# Predictions of a model fitted to DFT (not calculations)

ML-r2SCAN with HSE06 band edges predicts that Ti_{Ta} in gallium orthotantalate (GaTaO4) (P2/c) (remark: further charges may be stable) has a transition level ε(0/1-) measured from the VBM of 1.12 eV.
ML-r2SCAN+U predicts that Bi5FeMn3Li9O23 (C2) has an estimated energy band gap of 1.23 eV.
ML-DFT (r2SCAN) predicts that W2TaTiC4 (P-3m1) has a shear modulus μ of 226 GPa.
an ML model of a dielectric-dependent hybrid + spin-orbit coupling gives SrSnO3/YInO3 on a (001) LaInO3 substrate (remark: this method failed a lab check) a band offset CBM(second layer) − CBM(first layer) of 1.35 eV.
ML-DFT (r2SCAN) gives a (11-20)-oriented Pt7Yb3Ca surface (R-3c) a work function of 3.96 eV.
ML-r2SCAN+rVV10 predicts that TiCoSb(110) (F-43m)/TiSe2(0001) (P-3m1) (remark: this method failed a lab check) has an ideal work of separation of 1.12 J m⁻².
ML-DFT (r2SCAN) predicts that Al3Zr5 (P4/mmm) has a shear modulus μ of 47.2 GPa.
ML-r2SCAN with HSE06 band edges predicts that Ca vacancy in Ca3Ag2Zn2As4 (Pm) (remark: further charges may be stable) has a transition level ε(0/1-) measured from the VBM of 0.01 eV.